Crystal & Symmetry & Case & Functional & Ionization potential [eV] \\
\hline
CO & Fmmm & (101) surface, from the bulk band edges & ML-r2SCAN+U & 7.08 \\
Th3NpN6 & R-3 & (0001) surface, from the bulk band edges & ML-DFT (r2SCAN) & 3.87 \\
Au2 Ba1 Se4 Si1 & I222 & (010) slab, from the bulk band edges & ML-hybrid DFT (HSE06) & 5.29 \\
C2H10MnCl4Si2 & P21/c & (100) slab, from the bulk band edges & ML-hybrid DFT (HSE06) & 7.13 \\